Crystal, Symmetry, Theory, Drude plasma energy (maximum over directions) [eV]
Ir4PtB4, P-1, ML-DFT-r2SCAN, 3.98